- melt-quenched amorphous Si₀.₄₇Zn₀.₂₃La₀.₁₈Al₀.₁₂O₁.₆₂: ML-r²SCAN with HSE06's shift (remark: a learned potential made the glass; this method failed a lab check) predicted Tauc gap 5.79 eV
- amorphous Ga48Sn36In10Zn6 oxide: ML-r²SCAN with HSE06's shift (remark: a learned potential made the glass; this method failed a lab check) predicted Tauc gap 2.56 eV
- melt-quenched amorphous Ge₄₅S₄₉Se₆: ML-r²SCAN with HSE06's shift (remark: a learned potential made the glass; this method failed a lab check) predicted Tauc gap 1.31 eV
- amorphous Te50B34Si11Co5 oxide: ML-r²SCAN with HSE06's shift (remark: a learned potential made the glass; this method failed a lab check) predicted Tauc gap 3.76 eV
- melt-quenched amorphous Hf₀.₈₉Si₀.₀₈Ta₀.₀₃O₂.₀₁₅: ML-r²SCAN with HSE06's shift (remark: a learned potential made the glass; this method failed a lab check) predicted Tauc gap 5.39 eV
- melt-quenched amorphous Al₀.₄₇B₀.₂₂Zr₀.₁₆Mg₀.₁₅OxNy (N/(N+O) = 0.08): ML-r²SCAN with HSE06's shift (remark: a learned potential made the glass; this method failed a lab check) predicted Tauc gap 5.02 eV
- melt-quenched amorphous Ti₀.₄₆B₀.₂₆Si₀.₂₂Zr₀.₀₆O₁.₈₇: ML-r²SCAN with HSE06's shift (remark: a learned potential made the glass; this method failed a lab check) predicted Tauc gap 4.37 eV
- melt-quenched amorphous Si₀.₆₃Y₀.₂Al₀.₁₇OxNy (N/(N+O) = 0.48): ML-r²SCAN with HSE06's shift (remark: a learned potential made the glass; this method failed a lab check) predicted Tauc gap 4.72 eV
- melt-quenched amorphous Sb₁₈Se₅₂Te₃₀: ML-r²SCAN with HSE06's shift (remark: a learned potential made the glass; this method failed a lab check) predicted Tauc gap 0.82 eV
- melt-quenched amorphous Mg₀.₅₅Bi₀.₃₆B₀.₀₉O₁.₂₂₅: ML-r²SCAN with HSE06's shift (remark: a learned potential made the glass; this method failed a lab check) predicted Tauc gap 3.43 eV
- melt-quenched amorphous Ge₀.₈₅Ti₀.₁₅O₂: ML-r²SCAN with HSE06's shift (remark: a learned potential made the glass; this method failed a lab check) predicted Tauc gap 4.97 eV
- melt-quenched amorphous Si₀.₆₅Ba₀.₃₅OxNy (N/(N+O) = 0.25): ML-r²SCAN with HSE06's shift (remark: a learned potential made the glass; this method failed a lab check) predicted Tauc gap 4.90 eV
- melt-quenched amorphous In₁₃Se₄₁Te₄₆: ML-r²SCAN with HSE06's shift (remark: a learned potential made the glass; this method failed a lab check) predicted Tauc gap 0.73 eV
- amorphous Ir65Te20Ga15 oxide: ML-r²SCAN with HSE06's shift (remark: a learned potential made the glass; this method failed a lab check) predicted Tauc gap 3.58 eV
- amorphous Zr51Ti29Sc20 oxynitride with 5% N: ML-r²SCAN with HSE06's shift (remark: a learned potential made the glass; this method failed a lab check) predicted Tauc gap 3.97 eV
- melt-quenched amorphous Si₀.₅₁Ba₀.₃₅Ti₀.₁₄O₁.₆₅: ML-r²SCAN with HSE06's shift (remark: a learned potential made the glass; this method failed a lab check) predicted Tauc gap 4.58 eV
- amorphous P41S23Se36: ML-r²SCAN with HSE06's shift (remark: a learned potential made the glass; this method failed a lab check) predicted Tauc gap 1.98 eV
- melt-quenched amorphous La₂₁Sb₃₇Se₄₂: ML-r²SCAN with HSE06's shift (remark: a learned potential made the glass; this method failed a lab check) predicted Tauc gap 1.16 eV
- amorphous Ti54Lu35Si7La4 oxide: ML-r²SCAN with HSE06's shift (remark: a learned potential made the glass; this method failed a lab check) predicted Tauc gap 4.30 eV
- amorphous Si53Y40Pt7 oxide: ML-r²SCAN with HSE06's shift (remark: a learned potential made the glass; this method failed a lab check) predicted Tauc gap 5.22 eV
- melt-quenched amorphous Zr₀.₅₄Ti₀.₃Si₀.₀₉Na₀.₀₇O₁.₈₉₅: ML-r²SCAN with HSE06's shift (remark: a learned potential made the glass; this method failed a lab check) predicted Tauc gap 4.41 eV
- amorphous Si66Sr34 oxynitride with 52% N: ML-r²SCAN with HSE06's shift (remark: a learned potential made the glass; this method failed a lab check) predicted Tauc gap 4.61 eV
- melt-quenched amorphous Te₀.₇₇Hf₀.₂₃O₂: ML-r²SCAN with HSE06's shift (remark: a learned potential made the glass; this method failed a lab check) predicted Tauc gap 3.68 eV
- amorphous Zn79O17Al4 oxide: ML-r²SCAN with HSE06's shift (remark: a learned potential made the glass; this method failed a lab check) predicted Tauc gap 2.50 eV
- melt-quenched amorphous Al₀.₅₁Si₀.₃₇Zr₀.₁₂O₁.₇₄₅: ML-r²SCAN with HSE06's shift (remark: a learned potential made the glass; this method failed a lab check) predicted Tauc gap 5.72 eV
- melt-quenched amorphous Mg₀.₈₄Sr₀.₁₆OxNy (N/(N+O) = 0.16): ML-r²SCAN with HSE06's shift (remark: a learned potential made the glass; this method failed a lab check) predicted Tauc gap 3.02 eV
- melt-quenched amorphous Sb₂₃Se₆₂Sn₁₅: ML-r²SCAN with HSE06's shift (remark: a learned potential made the glass; this method failed a lab check) predicted Tauc gap 1.17 eV
- melt-quenched amorphous Si₀.₅₉Ga₀.₃₆Nb₀.₀₅O₁.₈₄₅: ML-r²SCAN with HSE06's shift (remark: a learned potential made the glass; this method failed a lab check) predicted Tauc gap 4.87 eV
- melt-quenched amorphous Al₀.₅₅Si₀.₂₇Hf₀.₁₈O₁.₇₂₅: ML-r²SCAN with HSE06's shift (remark: a learned potential made the glass; this method failed a lab check) predicted Tauc gap 6.09 eV
- melt-quenched amorphous Al₀.₆₅B₀.₂Si₀.₁₅OxNy (N/(N+O) = 0.41): ML-r²SCAN with HSE06's shift (remark: a learned potential made the glass; this method failed a lab check) predicted Tauc gap 4.98 eV
- melt-quenched amorphous P₀.₅₂Ge₀.₂₆Bi₀.₂₂O₂.₁₅: ML-r²SCAN with HSE06's shift (remark: a learned potential made the glass; this method failed a lab check) predicted Tauc gap 5.01 eV
- amorphous Zr49Si23Al22Hf6 oxide: ML-r²SCAN with HSE06's shift (remark: a learned potential made the glass; this method failed a lab check) predicted Tauc gap 5.42 eV